Machine-learning estimates, not calculations

Task: estimate the surrogate r²SCAN+rVV10 result for trigonal Ta2C(01-11)/tetragonal Ti5Te4(110).
Answer: work of separation 1.73 J/m²

Task: estimate the surrogate r²SCAN+rVV10 result for Im-3m Fe(110) on Pnma SrCaGe(100) (remark: this method failed a lab check: work of separation).
Answer: work of separation 1.18 J/m²

Task: estimate the surrogate r²SCAN+rVV10 result for P3221 SiO2(10-10) on Pnma SrCaSn(100).
Answer: work of separation 2.55 J/m²

Q: What does surrogate r²SCAN+rVV10 give for Im-3m W(110) on C2/m MnPS3(001) (remark: this method failed a lab check: work of separation)?
A: The work of separation is 1.94 J/m².